# Neural-network predictions (not first-principles results)

compound & symmetry & method & effective mass of electrons in the (001) plane [m_0] \\
\hline
ScFS & P-6m2 & ML-r2SCAN & 0.87 \\
IrF4 & I41/a & ML-r2SCAN & 22.4 \\